# ML estimates for possibly hypothetical materials (not simulated directly)

ML-HSE06 hybrid DFT predicts that CuAg2AsSe4 (I-42m) has an estimated electronic band gap of 0.05 eV.

ML-HSE06 hybrid DFT gives ReYNSeF2 (P-1) an estimated electronic band gap of 1.69 eV.

ML-HSE06 hybrid DFT gives Cr2BiLaN6 (R3) an estimated electronic band gap of 1.12 eV.

ML-G0W0 with spin-orbit coupling predicts that EuMg2S3 (Pmma) has an estimated electronic band gap of 1.81 eV.

ML-HSE06 hybrid DFT gives LiF (F-43m) an estimated electronic band gap of 9.97 eV.

ML-HSE06 with spin-orbit coupling predicts that MgCa3PoS3 (R3m) has an estimated electronic band gap of 1.66 eV.

ML-HSE06 hybrid DFT predicts that Na2Se2GaCl (P3m1) has an estimated electronic band gap of 2.00 eV.

ML-HSE06 hybrid DFT gives GaNi2As (Pmn21) an estimated electronic band gap of 0.00 eV.

ML-HSE06 hybrid DFT gives Ta2CoSe6 (P3m1) an estimated electronic band gap of 0.00 eV.

ML-HSE06 hybrid DFT gives Rb3NiEu4O12 (P-1) an estimated electronic band gap of 1.35 eV.

ML-HSE06 hybrid DFT predicts that Sr2Pb2NaSiS4 (I-4) has an estimated electronic band gap of 0.78 eV.

ML-HSE06 hybrid DFT gives Pb3PdMo8O24 (C2/m) an estimated electronic band gap of 2.36 eV.

ML-HSE06 hybrid DFT gives Hg8Rb3Cs6XeF27 (I4/mmm) an estimated electronic band gap of 1.27 eV.

ML-HSE06 hybrid DFT predicts that Y2CaGe4O12 (Cmme) has an estimated electronic band gap of 5.26 eV.

ML-HSE06 hybrid DFT gives In3YF7 (Cm) an estimated electronic band gap of 1.60 eV.

ML-HSE06 hybrid DFT gives Mo10Hg5Se14S21 (P1) an estimated electronic band gap of 1.72 eV.

ML-HSE06 hybrid DFT gives VLi2F6 (P2/m) an estimated electronic band gap of 3.34 eV.

ML-HSE06 hybrid DFT predicts that P10H10AuClN2S2 (C2/c) has an estimated electronic band gap of 3.38 eV.

ML-HSE06 hybrid DFT predicts that Li2MnSnSe4 (Pc) has an estimated electronic band gap of 2.58 eV.

ML-HSE06 hybrid DFT gives In2LiSi2N5 (Cmc21) an estimated electronic band gap of 2.97 eV.

ML-HSE06 hybrid DFT gives PaCeSr2O6 (P21) an estimated electronic band gap of 3.08 eV.

ML-HSE06 hybrid DFT gives Na6Fe2CoNiBr6Cl8 (P-42m) an estimated electronic band gap of 2.79 eV.

ML-HSE06 hybrid DFT predicts that PuRbTe2 (R-3m) has an estimated electronic band gap of 1.57 eV.

ML-DD-r2SCANH with spin-orbit coupling predicts that HfSr6O8 (Cm) has an estimated electronic band gap of 6.36 eV.

ML-HSE06 hybrid DFT predicts that Cr3Ta2Sb2O17 (R-3m) has an estimated electronic band gap of 2.34 eV.

ML-HSE06 hybrid DFT gives Al4InZnP5Te (Pmc21) an estimated electronic band gap of 2.07 eV.

ML-DD-r2SCANH with spin-orbit coupling gives SnCs2O2 (P-1) an estimated electronic band gap of 3.33 eV.

ML-HSE06 hybrid DFT predicts that NaBiSF2 (Cmcm) has an estimated electronic band gap of 3.22 eV.

ML-HSE06 hybrid DFT predicts that Rb2Cs6Se3S (C222) has an estimated electronic band gap of 2.71 eV.

ML-HSE06 hybrid DFT gives CsPbH3F6 (R-3) an estimated electronic band gap of 6.66 eV.

ML-HSE06 hybrid DFT predicts that HfPN3 (C2/c) has an estimated electronic band gap of 3.55 eV.

ML-HSE06 hybrid DFT gives Zn2Y2O5 (Pc) an estimated electronic band gap of 3.55 eV.